Calculated results with some random noise added

gallium(III) nitride, complex of a substitutional indium impurity at the gallium site and a substitutional carbon impurity at the nitrogen site
functional: approximate HSE06
transition level above valence band (+3/0): 0.5 eV

2H-WS2 (space group P63/mmc), C on S's site next to Mo on W's site
functional: approximate HSE06
binding energy (positive if they attract) (Fermi level at mid-gap): 0.54 eV

zinc-blende InP (space group F-43m), vacancy of In next to a vacancy of P
functional: approximate HSE06
remark: v_In can rearrange into a lower defect
binding energy (positive if they attract) (v_In(-3) + v_P(+1) → v_In–v_P(-2)): 1.53 eV

HfZrO4 (space group Pc), Sc on Hf's site next to Y on Zr's site, an ordered alloy
functional: approximate HSE06
transition level below conduction band (0/-2): 4.6 eV

SiGe (space group F-43m), Sb migration by the interstitial mechanism, ordered zinc-blende, charge -1
functional: approximate HSE06
migration barrier (within the (1 -1 -1) plane): 1.12 eV

gallium(III) arsenide, complex of a substitutional zinc impurity at the gallium site and a substitutional oxygen impurity at the arsenic site
functional: approximate HSE06
binding energy (positive if they attract) (Fermi level at the valence band's top): 0.77 eV

polar orthorhombic hafnia (space group Pca2₁), complex of a substitutional zirconium impurity at the hafnium site and a substitutional zirconium impurity at the hafnium site
functional: approximate HSE06
transition level above valence band (0/-1): 5.29 eV

MgO (space group Fm-3m), N on O's site next to interstitial H
functional: approximate HSE06
binding energy (positive if they attract) (between neutral defects): 5.17 eV

silicon, complex of tellurium on a lattice site and platinum on a lattice site
functional: approximate HSE06
remark: at or just beyond a band edge in HSE06
transition level below conduction band (0/-1): 0.2 eV

InGaZnO4 (space group P2/m), Si on Ga's site next to a vacancy of In, an ordered alloy
functional: approximate HSE06
remark: Si_Ga–v_In(+1) can rearrange into a lower defect; the host may rearrange around Si_Ga–v_In(+1); Si_Ga–v_In can rearrange into a lower defect; the host may rearrange around v_In(0)
binding energy (positive if they attract) (Si_Ga(+1) + v_In(0) → Si_Ga–v_In(+1)): 0.36 eV

zinc telluride, complex of a substitutional phosphorus impurity at the tellurium site and a substitutional nitrogen impurity at the tellurium site
functional: approximate HSE06
remark: the host may rearrange around N_Te–P_Te(+2)
binding energy (positive if they attract) (Fermi level at the valence band's top): 1.26 eV

platinum, vacancy-mediated titanium diffusion on the platinum sublattice
functional: approximate r2SCAN
remark: The lowest form has the vacancy as far from the guest as the definition allows, so they may repel, and be kept together only by the definition
migration barrier (in all three dimensions): 1.55 eV

h-BN (space group P63/mmc), N on B's site next to interstitial H
functional: approximate HSE06
remark: some electrons of N_B–H_i(-3) may be the host's own; N_B–H_i(-3) may not be converged; the host may rearrange around N_B(-1)
binding energy (positive if they attract) (N_B(-1) + H_i(-1) + e⁻ → N_B–H_i(-3)): 2.38 eV

bixbyite indium(III) oxide (space group Ia-3), complex of the fluorine interstitial and a substitutional silicon impurity at the indium site
functional: approximate HSE06
remark: the host may rearrange around Si_In–F_i(+1); Si_In–F_i can rearrange into a lower defect; F_i can rearrange into a lower defect
binding energy (positive if they attract) (Si_In(+1) + F_i(0) → Si_In–F_i(+1)): 0.95 eV

anatase titania, migration of the gallium interstitial, charge state +3
functional: approximate r2SCAN
migration barrier (in all three dimensions): 1.2 eV

HfSiO4 (space group I41/amd), La on Hf's site next to La on Hf's site
functional: approximate HSE06
transition level above valence band (+1/0): 0.76 eV